Surrogate-model predictions

Compound  Space group  System  Method  E_b ((P_O–Ti_Hf)^{2-} formed from P_O^{-} + Ti_Hf^{-}, energy released on pairing) [eV]
orthorhombic HfO2  Pca2_1, No. 29  (P_O + Ti_Hf) complex  ML-predicted HSE06 hybrid DFT  0.2